Surrogate-model predictions

| Compound | Symmetry | Case | Theory | Remark | Result |
|---|---|---|---|---|---|
| c-boron nitride | - | pair made of a vanadium interstitial defect and a magnesium-for-boron substitution | ML-estimated HSE06 | - | pairing energy for neutral defects (energy released on pairing) 5.55 eV |
| 4H-SiC | P63mc | Pt on Si's site next to Zn on Si's site | surrogate HSE06 | - | pairing energy for neutral defects (energy released on pairing) 0.92 eV |
| disilicon dinitride oxide | Cmc21, #36 | vacancy–chlorine complex (VO–ClN) | ML-predicted HSE06 | - | pairing energy for neutral defects (energy released on pairing) 0.81 eV |
| 2H-molybdenum disulfide | P63/mmc, #194 | phosphorus–fluorine complex (PMo–FS) | ML-HSE06 | shallow levels aren't counted | acceptor ionization energy (0/1-) 1.15 eV |
| rutile tin dioxide | P42/mnm, #136 | nitrogen–nitrogen complex (N_i–N_O) | ML-HSE06 | - | pairing energy for Fermi energy at the valence band edge (energy released on pairing) -1.15 eV |
| monoclinic HfO2 | P21/c | Br on O's site next to Si on Hf's site | ML-estimated HSE06 | - | pairing energy for Fermi level at the host's own trapped hole's level (energy released on pairing) 1.27 eV |
| hexagonal gallium nitride | - | cobalt–indium complex (Co_i–In_Ga) | ML-predicted HSE06 | - | pairing energy for Fermi energy at the valence band edge (energy released on pairing) -0.01 eV |
| alpha-alumina | - | hydrogen–tin complex (H_i–Sn_Al) | ML-HSE06 | shallow levels aren't counted | (1-/2-) CTL above the VBM 6.6 eV |
| GaAs | F-43m | vanadium migration by the interstitial mechanism, zinc-blende, charge +3 | estimated r2SCAN | - | migration barrier 1.28 eV |
| m-zirconia | - | nickel–magnesium complex (Ni_i–Mg_Zr) | surrogate HSE06 | shallow levels aren't counted | (1-/2-) CTL below the CBM 1.49 eV |
| InGaZnO4 | P2/m | Sn on Ga's site next to Sn on Zn's site, an ordered alloy | surrogate HSE06 | - | pairing energy for Sn_Ga (q = +1) + Sn_Zn (q = +1) + e⁻ → (Sn_Ga–Sn_Zn) (q = +1) (energy released on pairing) -0.27 eV |
| β-silicon nitride | P63/m, #176 | interstitial antimony (Sb_i) diffusion, q = -1 | surrogate HSE06 | - | migration barrier 0.32 eV |
| orthorhombic yttrium fluoride | Pnma, #62 | interstitial cobalt (Co_i) diffusion, q = +1 | ML-predicted r2SCAN | - | migration barrier 1.34 eV |
| β-gallium oxide | C2/m, #12 | vacancy–calcium complex (VO–CaGa) | ML-estimated HSE06 | - | pairing energy for Ca_Ga (q = -1) + V_O (q = 0) → (Ca_Ga–V_O) (q = -1) (energy released on pairing) 0.31 eV |
| anatase TiO2 | I41/amd | Fe on Ti's site next to interstitial vanadium (V, which isn't a vacancy) | estimated HSE06 | - | pairing energy for Fe_Ti (q = -1) + vanadium_i (q = +3) → (Fe_Ti–vanadium_i) (q = +2) (energy released on pairing) 0.59 eV |
| ordered Hf0.5Zr0.5O2 | Pc, #7 | fluorine–aluminum complex (F_i–Al_Zr), ordered alloy phase | ML-predicted HSE06 | shallow levels aren't counted | (0/2-) CTL above the VBM 1.77 eV |